This document contains no calculations or measurements, only machine-learned estimates of what each named method would give. Some random noise has been added.

The segregation energy obtained with ML-predicted r²SCAN for HfB$_{2}$ on Si(100) with interstitial Sc at the interface (remark: an idealized interface) is about -0.28 eV.
Going by ML-predicted r²SCAN+rVV10, the relaxed work of adhesion for TiN(001) on BaO-terminated BaTiO$_{3}$(001) (cubic perovskite structure) with 5.0 Mg atoms per square nanometre where the two meet (remark: this method failed a lab check: a work of adhesion's change between two substrates) should be 0.7 J m-2.
For the Ni interstitial at the plane of contact between a-ScTaO$_{4}$ and SiGe(100) (remark: an idealized interface; a learned potential made the glass), we find the ML-predicted r²SCAN interface segregation energy (referenced to the dopant inside the semiconductor, negative if the best interface site attracts it) to be 0.3 eV.
With the ML-predicted r²SCAN+rVV10 functional, the relaxed film-substrate work of separation for the interface between TiN(001) and LaPO$_{4}$(010) (monazite structure) containing 10.4 Ti atoms per square nanometre (remark: this method failed a lab check: a work of adhesion's change between two substrates) works out to 1.05 J m-2.
Modelling the BaGe/Si(100) interface with a single Sn atom replacing Si (remark: an idealized interface) with ML-predicted r²SCAN, one finds that the segregation energy (minimum dopant energy over interface sites minus its energy within the semiconductor) is -0.95 eV.
ML-predicted HSE06 incremental binding energy (separate cluster and interstitial minus the combined complex, all neutral) for the defect in diamond cubic Si (Fd-3m) made by adding an interstitial Co atom to a monovacancy with three Te substituted in its first shell: 1.8 eV.
The best-site segregation energy obtained with ML-predicted r²SCAN for Ru at an interstitial site sitting between the TiCu$_{2}$Al film and the Si(110) surface (remark: an idealized interface) is about -2.1 eV.
Q: What is the ML-predicted r²SCAN dopant segregation energy (positive if the dopant prefers the semiconductor interior to every interface site) for substitutional Sb on the Si site at the interface of NbCr$_{2}$ on Si(111) (remark: an idealized interface)? A: about -0.8 eV.
We consider the nickel interstitial complexed with a substitutional sulfur dopant in diamond (C), for which the ML-predicted HSE06 association energy (energy cost of separating the pair) for neutral defects is about 2.2 eV.
Checked the ML-predicted r²SCAN+rVV10 impurity-modified work of separation for the Pd(111)/ZnO(11$\bar{2}$0) (wurtzite structure) interface with Cl at a dose of 1.0e15 cm^-2 (remark: this method failed a lab check: a work of adhesion's change between two substrates) and got 0.49 J m-2.
Turning to Ni on Ge's site next to interstitial Nb in diamond-cubic Ge (Fd-3m), the ML-predicted HSE06 binding energy of the complex (positive means attraction) for neutral defects amounts to 2.4 eV.
Note that the ML-predicted HSE06 binding energy (positive if they attract) (between neutral defects) for interstitial Mo next to interstitial Mo in h-BN (P63/mmc) is 1.9 eV.
[ML-predicted HSE06] The cumulative binding energy for the vacancy-centred InAsV cluster in diamond-cubic Ge (remark: all defects neutral) is 3.06 eV.
Using ML-predicted HSE06, we find that the attachment energy (one extra neutral interstitial joining a neutral cluster, positive if bound) for a dopant-vacancy complex of composition Be2V in α-germanium after capturing an interstitial Nb atom is 2.6 eV.
